Estimates from a network trained on simulations for real and hypothetical materials

When NiRh$_{4}$Zn$_{2}$Sn (P4/mmm) is calculated with ML-r2SCAN meta-GGA, the ρ(300 K) is 8.9 μΩ·cm.
When La$_{6}$Co$_{6}$Ru (P$\bar{1}$) is calculated with ML-PBEsol with spin–orbit coupling, the ρ(300 K) is 182 μΩ·cm.
We ran ML-r2SCAN meta-GGA on ThRuGa (P$\bar{6}$2m) and found that its ρ(300 K) is 64 μΩ·cm.
When FePt$_{6}$Ga (P4/mmm) is calculated with ML-r2SCAN meta-GGA, the ρ(300 K) is 23.4 μΩ·cm.